Estimated by a model fitted to DFT

Q: What does ML-estimated r2SCAN+rVV10 give for a P4mm PbTiO3 (210)/I-42d CdSnAs2 (110) junction?
A: The ideal work of separation (W_sep) is 0.9 J/m2.

Q: What does ML-estimated r2SCAN+rVV10 give for F-43m GaP(110) on R-3m AgInO2(01-12)?
A: The ideal work of separation (W_sep) is 1 J/m2.